Estimated by a model fitted to DFT

crystal	theory	remark	work of separation per unit area [J/m2]
hexagonal LaGa₂(101̄2) grown on cubic Pb(100)	estimated r2SCAN+rVV10	-	1.5
hexagonal Co(0001) grown on cubic Pb(100)	estimated r2SCAN+rVV10	-	2.08
cubic Pt(110) grown on orthorhombic CdP₂(100)	estimated r2SCAN+rVV10	this method failed a lab check: work of separation	2.76
cubic YPt₃(100) grown on cubic CdS(110)	estimated r2SCAN+rVV10	this method failed a lab check: work of separation	1.67
cubic ThP(100) grown on tetragonal YSi₂(001)	estimated r2SCAN+rVV10	-	1.62
cubic RuAl(100) grown on rhombohedral Al₄C₃(0001)	estimated r2SCAN+rVV10	this method failed a lab check: work of separation	3.75
cubic HfRu(110) grown on trigonal Ti₃O(101̄0)	estimated r2SCAN+rVV10	-	3.65
monoclinic Nb₂Se(100) grown on cubic TbMg(110)	estimated r2SCAN+rVV10	-	2
cubic LaMg₂(111) grown on cubic LaRu₂(111)	estimated r2SCAN+rVV10	-	2.38
tetragonal IrO₂(100) grown on tetragonal AgGaTe₂(101)	estimated r2SCAN+rVV10	this method failed a lab check: work of separation	1.48
cubic Nb₃Te(111) grown on cubic Ni(100)	estimated r2SCAN+rVV10	-	3.81
orthorhombic YCuS₂(001) grown on trigonal Pr₂O₂S(0001)	estimated r2SCAN+rVV10	-	0.59
I41md TaAs(001) on Pm-3m HfIr3(100)	estimated r2SCAN+rVV10	-	5.42
trigonal CdAs₂O₆(101̄0) grown on rhombohedral AlF₃(011̄2)	estimated r2SCAN+rVV10	-	1.41
hexagonal MnSb(101̄0) grown on orthorhombic AgCuS(010)	estimated r2SCAN+rVV10	this method failed a lab check: work of separation	1.01
Fm-3m Ni(111) on Im-3m W(110)	estimated r2SCAN+rVV10	-	5.28